Approximate values: calculated results with some random noise added.

Evaluating the lowest energy found relative to the nearest-neighbour configuration for defects 4.04 Å apart in charge state +1 for a N dopant on an O site next to a vacant O site in monoclinic zirconium oxide (P2_1/c) with approximate DFT-r2SCAN gives 0.3 eV.
As for the a-TiO1.45N0.36/GaAs interface (remark: a learned potential made the glass; this method failed its lab check), the CBO (Ti1O1.45N0.36 minus GaAs) with approximate r²SCAN with hybrid band edges comes out at 0.24 eV.
Approximate DFT-r2SCAN puts the change in band lineup (InAs minus GaSb) for substitutional P on the Sb site at the InAs/GaSb(001) interface (2D concentration of 0.66×10¹⁴ atoms per cm²) at 0.0 eV.
Applied to a vacancy of O next to interstitial H in rutile TiO2 (P42/mnm) (remark: sensitive to the host's soft mode; the atom fills the vacancy), approximate DFT-HSE06 gives the metastable trap level E_t − E_v (2+/+) as about 2.3 eV.
The predicted segregation energy per defect for the Σ5(310) grain boundary of Mo doped interstitially with B at site 1, using approximate DFT-r2SCAN, is -3.6 eV.
Within the approximate HSE06 + spin-orbit coupling approximation, the dopant segregation energy referenced to the bulk for substitutional Sb on Si site 1 (1 Ti and 3 Si neighbors) in the film of the amorphous Ti0.50Si0.50/Si contact (sample 4) takes the value -0.74 eV.
Here the W_sep for I41/a CaZnF4(112) on F-43m BeS(110) is given by approximate r²SCAN+rVV10 as about 1.00 J m⁻².
The hole barrier from BiTeCl into WS2 obtained with approximate r²SCAN+rVV10 with HSE06 band edges for the WS2/BiTeCl vdW heterojunction (remark: this method failed a lab check: barrier for holes) is -1.43 eV.
The approximate DFT-HSE06 value of the complex binding energy (positive means attraction) for neutral pair from neutral constituents for a B dopant on a Si site next to a vacant Si site in 3C-carborundum (remark: B_Si–v_Si(0) can rearrange into a lower defect; B_Si–v_Si can rearrange into a lower defect; v_Si can rearrange into a lower defect) is 1.37 eV.
System: a substitutional Mg impurity (Al or Ga site) at the AlAs/GaAs(001) interface (2D concentration of 1.56×10¹⁴ atoms per cm²); functional: approximate DFT-HSE06; partition energy in AlAs relative to GaAs: 0.1 eV.
With exchange and correlation described by approximate r²SCAN+rVV10 with HSE06 band edges, the electron barrier from SrHfO3 into LaCuOS for LaCuOS(001) (P4/nmm) on SrHfO3(010) (Pnma) is about -0.69 eV.
The approximate DFT-r2SCAN prediction for the acceptor ionization energy (0/−) of an Al dopant on an Y site next to an Al dopant on an Y site in cubic yttrium(III) oxide is about 4.3 eV.
Evaluating the electron SBH shift for sample 4 of the contact of amorphous Hf0.50Si0.50 on silicon with Si replaced by Sn at plane 4, site 1 (4 Si neighbours) with approximate r²SCAN (VASP, relaxed) gives 0.1 eV.
In this work, the segregation energy per defect for a (10-11) grain boundary in Ru with S substituted at both the large- and small-volume sites (2× supercell) at the approximate r²SCAN (Ansatz, relaxing) level is about -1.18 eV.
In the approximate PBE0 description of Al on Sn's site in rutile SnO2 (P42/mnm), the acceptor ionization energy (0/−) is about 1.35 eV.
